Read every value below as a machine-learned estimate of what the stated method would give, not as a calculation or measurement. Some random noise has been added.

In surrogate r2SCAN, the segregation energy associated with substitutional Mg on the Si site at an interface site in the V3Pt/Si(111) stack (remark: an idealized interface) is -1.8 eV.
Estimated defect-pair binding energy (all species neutral, positive for attraction) for bulk hexagonal BN containing Na at an interstitial site and the Pt interstitial as nearest neighbours (surrogate HSE06): 2.6 eV.
With exchange and correlation described by surrogate HSE06, the complex binding energy (sum of the two neutral formation energies minus that of the neutral pair) for an interstitial Hf atom directly beside an interstitial Mo atom in Si is 1.2 eV.
Note on the Ag(001)/scheelite-type HfGeO4(001) boundary decorated with a sheet density of 9.4e14 S atoms per cm² (remark: this method failed a lab check: a work of adhesion's change between two substrates): relaxed work of separation (impurity left on the energetically preferred surface) with surrogate r2SCAN+rVV10 is 0.28 J/m².
The surrogate r2SCAN+rVV10 result for the relaxed work of separation (cost per unit area of detaching the film, with the impurity on the more favourable face) of a film of NiAl(110) on SrO-ended SrTiO3(001) (cubic perovskite structure) with B at an areal density of 2.2 nm^-2 at the interface (remark: this method failed a lab check: a work of adhesion's change between two substrates) is 1.8 J/m2.
We consider the defect in Ge (Fd-3m) made by adding one Ru atom in an interstitial position to a vacancy whose nearest neighbours include two As, for which the surrogate HSE06 trapping energy (energy released when the neutral cluster binds one more neutral interstitial) is 3.48 eV.
Modelling Fe(110) on delafossite-type PdCoO2(01-12) with 3.5 atoms/nm² of Cl where the two meet (remark: this method has passed no lab check, and failed one on pairs that react) with surrogate r2SCAN+rVV10, one finds that the film-substrate work of separation (including relaxation, with the impurity remaining on the surface where it is more stable) is 0.90 J/m2.
For SnO (P4/nmm) with an extra B atom between lattice sites sitting right next to Cd occupying one Sn site, the pair dissociation energy (energy needed to split the neutral pair into isolated neutral defects) at the surrogate HSE06 level of theory is 1.7 eV.
Our surrogate HSE06 estimate of the pairing energy (isolated neutral defects minus neutral pair, positive if bound) for the 1NN complex of the Te monovacancy with one Ta atom adsorbed on the sheet in monolayer MoTe2 is about 1.2 eV.
For the first-neighbour pair formed by interstitial vanadium and a single Co atom replacing Ge in SiGe (F-43m) (remark: all defects neutral), we find the surrogate HSE06 pairwise binding energy to be about 1.86 eV.
For Rh(111)/TiO2(101) (rutile structure) with a sheet density of 1.0e15 Cl atoms per cm² between film and substrate (remark: not checked against measurements), the relaxed work of separation (cost per unit area of detaching the film, with the impurity on the more favourable face) expected from surrogate r2SCAN is about 0.2 J/m2.
For substitutional Sn on the Si site at the buried interface of Rh2Ge-covered SiGe(001) (remark: an idealized interface), surrogate r2SCAN gives the dopant segregation energy (best interface site relative to the semiconductor interior, negative if the interface is preferred) as -0.2 eV.
What does surrogate HSE06 give for the pair binding energy of a complex of an interstitial Fe atom and the Cu_i defect at nearest-neighbour separation in germanium (remark: all defects neutral)? about 1.13 eV.
Within the surrogate HSE06 approximation, the pairwise binding energy for the nearest-neighbour configuration of the Zn interstitial and Zn on the Ge sublattice in germanium (remark: all defects neutral) takes the value 1.87 eV.
